{"formula": "orthorhombic WRh2Pt5", "sg": "Cmmm", "xc": "ML-DFT-r2SCAN", "shear modulus G [GPa]": 113}
{"formula": "NiV electrode on amorphous SiO2", "xc": "ML-DFT-r2SCAN", "remark": "a learned potential made the glass; this method failed a lab check", "WF_eff [eV]": 4.25}
{"formula": "cubic RhGe(111) surface", "sg": "Pm-3m", "xc": "ML-DFT-r2SCAN", "workfunction [eV]": 4.71}
{"formula": "tetragonal VMoCoAgZnSi", "sg": "P4/nmm", "xc": "ML-DFT-r2SCAN", "shear modulus G [GPa]": 71}
{"formula": "Se0.79Ge0.14Sn0.07 glass", "xc": "ML-DFT-r2SCAN", "remark": "a learned potential made the glass", "static dielectric constant": 9.1}
{"formula": "trigonal TiTaMoO6", "sg": "P-31c", "case": "O vacancy defect (VO)", "xc": "ML-DFT-HSE06", "remark": "further charges may be stable", "E(+/0) - E_VBM [eV]": 1.95}
{"formula": "Y0.7Ba0.16Ti0.14O1.49 glass", "xc": "ML-DFT-r2SCAN", "remark": "a learned potential made the glass", "static dielectric constant": 18.1}
{"formula": "orthorhombic MgZnAs4(011) surface", "sg": "F222", "case": "from the bulk band edges", "xc": "ML-DFT-r2SCAN", "ionisation energy [eV]": 4.95}
{"formula": "Zr3O4", "sg": "Cmmm", "case": "(110) surface", "xc": "ML-DFT-r2SCAN", "γ_surf [J/m²]": 1.36}
{"formula": "trigonal Rb6OTe2(10-13) surface", "sg": "P-3m1", "xc": "an ML model of the study of adsorption in HSE06 (starting from r2SCAN's structures)", "ΔE_H* (HSE06) [eV]": -0.21}
{"formula": "silicon aluminum oxynitride glass (Al/(Si+Al) = 0.1, N/(N+O) = 0.3)", "xc": "ML-r2SCAN with HSE06's shift", "remark": "a learned potential made the glass; this method failed a lab check", "predicted optical band gap (Tauc) [eV]": 5.62}
{"formula": "SrHCl(001)/Ba3V2O8(0001) heterostructure", "xc": "ML-r2SCAN+rVV10 with HSE06 band edges", "valence band discontinuity ΔE_v (positive if higher in the film) [eV]": -1.47}
{"formula": "tetragonal Ca4Eu8Ge2As4Au3(100) surface", "sg": "I-42d", "xc": "ML-DFT-r2SCAN", "γ_surf [J/m²]": 0.75}
{"formula": "VPd3 on InP(001)", "xc": "ML-r2SCAN with HSE06 band edges", "remark": "this method failed a lab check", "E_c − E_F at the interface [eV]": 0.41}
{"formula": "As0.6Te0.32Ge0.08 glass", "xc": "an ML model of a learned potential", "volumetric mass density [g cm⁻³]": 5.04}
{"formula": "single-layer GaTe supported on W(111)", "xc": "ML-r2SCAN+rVV10 with HSE06 band edges", "remark": "this method failed a lab check", "E_c − E_F at the interface [eV]": 1.11}